Q: What does ML-r²SCAN give for AuBi$_{3}$Pd (P2$_{1}$/m, #11)?
A: The predicted band gap is 0.0 eV.